# A fitted model's guesses (not simulated directly)

We ran ML-r²SCAN on ZrMo5Co6 (131) [C2/m] and found that its r²SCAN adsorption energy of O is -2.0 eV.
When Ba6As4P2O21 [Imma] is calculated with ML-r²SCAN, the optical dielectric constant is 3.0.
We ran ML-r²SCAN on Si2CN4 [P-3] and found that its high-frequency dielectric constant ε_∞ (r2SCAN) is 3.2.
We ran ML-r²SCAN on crystalline MoV on amorphous Al2O3 (remark: a learned potential made the glass; this method failed a lab check) and found that its EWF is 4.1 eV.
We ran an ML model of the study of adsorption in HSE06+D4 (starting from r²SCAN's structures) on C18H22N2O6 (11-1) [C2] and found that its energy of adsorption of NH3 from the D4-corrected HSE06 hybrid functional is -0.9 eV.
We ran ML-r²SCAN on the gallium–zinc anti-site defect pair in ZnGa4As4O [R3m] (charge: 0) and found that its formation energy of a close antisite pair is 0.5 eV.
We ran ML-r²SCAN on La2Cu8SnGe7 [P-42m] (remark: without LO-TO splitting) and found that its highest optical phonon frequency at Γ is 245 1/cm.
When a bromine-for-oxygen substitution in LuYO2(O2) [Cm] is calculated with ML-DD-RSH-CAM (remark: further charges may be stable), the acceptor ionization energy (0/-) is 3.9 eV.